Estimates, from a fitted model

compound | ML-estimated lattice constant a [angstroms]
NdAlNi4 (P6/mmm) is 5.20
Co0.9Fe0.1 (Fm-3m) is 6.5
Hf2S7Sm2 (Fd-3m) is 11.2
LaRh3B0.9Si0.1 (Pm-3m) is 4.30
Sc2RuGe (P63/mmc) is 4.99
NdCuAsO (P4/nmm) is 3.93
SmZn2Ga2 (I4/mmm) is 4.10
KTi2As3O12 (R-3) is 8.0
Ba0.64Cu0.36ZrO3 (Pm-3m) is 4.55
LiMgInF6 (P321) is 5.62
Rh3TlN (Pm-3m) is 4.06
YRh3 (Pm-3m) is 4.00
DyMn10Sb2 (I4/mmm) is 6.17
Ni2Te6O9 (P-62m) is 7.5
Fe6Cu16Si7 (Fm-3m) is 7.4
Cs2SiTeO6 (R3) is 8.3